Estimates from a network trained on simulations (not calculations).

ML-r²SCAN+U+rVV10 run on BaCrCl4 (C2/m, #12) finished: predicted VBM–CBM gap = 2.35 eV
ML-DFT (PBEsol) run on Y2SiO4Se (C222, #21) finished: predicted VBM–CBM gap = 2.54 eV
ML-r²SCAN+rVV10 run on Li2ZnSiTe4 (I-4, #82) finished: predicted VBM–CBM gap = 1.88 eV
ML-r²SCAN+rVV10 run on Ca2GeS3 (Immm) finished: predicted VBM–CBM gap = 1.83 eV